Estimates from a network trained on simulations

Compound  Symmetry  Method  Elastic modulus c13 [GPa]
trigonal HgPt2  P-3m1  ML-r2SCAN+rVV10  120
tetragonal Tm2Mg3Ru  P4/mmm  ML-r²SCAN  42